Task: estimate the ML-r2SCAN result for Cu3 Pt4 Sb1 (space group P-62m, No. 189).
Answer: predicted band gap 0.0 eV